Within ML-DFT-r2SCAN, Cd2SeTe (001) with a Pd2B overlayer is found to have an interface energy of 0.6 J/m².
Within an ML model of the study of adsorption in HSE06+D4 (starting from r2SCAN+rVV10's structures), CoAl7Sb8 (210) (space group F-43m) is found to have an adsorption energy of CO by HSE06+D4 of -1.4 eV.